formula; space group; theory; room-temperature resistivity [μΩ cm]
Co₄Ge₃Rh₃N₃O₉; R3m, No. 160; ML-DFT (r2SCAN); 38.7
intermetallic LaMnV₃; I4mm, No. 107; ML-DFT (r2SCAN); 91
intermetallic SrPt₃; I4/mmm, No. 139; ML-PBEsol + SOC; 49
lutetium rhodium carbide (LuRh₃C); Pm-3m, No. 221; ML-DFT (r2SCAN); 27.1